Estimated by a model fitted to DFT

| Compound | Method | Remark | Work of separation [J/m²] |
|---|---|---|---|
| orthorhombic HfSi(110) grown on orthorhombic Sc2Se3(001) | ML-r2SCAN+rVV10 | this method failed a lab check: work of separation | 1.34 |
| tetragonal YSi2(101) grown on tetragonal La2O2Te(102) | ML-r2SCAN+rVV10 | this method failed a lab check: work of separation | 1.08 |
| cubic NdSe(100) grown on rhombohedral perovskite PrAlO3(01-12) | ML-r2SCAN+rVV10 | this method failed a lab check: work of separation | 1.15 |
| body-centered cubic K(100) grown on trigonal Sm2O2S(01-11) | ML-r2SCAN+rVV10 | this method failed a lab check: work of separation | 0.44 |
| Fd-3m LiGa(111) on I4/mmm Bi2O2Se(101) | ML-r2SCAN+rVV10 | this method failed a lab check: work of separation | 1.28 |
| Pm-3m Sr3SnO(110) on P-3m1 Zr5Te6(11-20) | ML-r2SCAN+rVV10 | - | 0.89 |
| cubic CoGa(111) grown on hexagonal ScTe(10-10) | ML-r2SCAN+rVV10 | - | 1.92 |
| K2NiF4-type Ba2ZrS4(001) grown on cubic K2PdCl6(111) | ML-r2SCAN+rVV10 | - | 0.54 |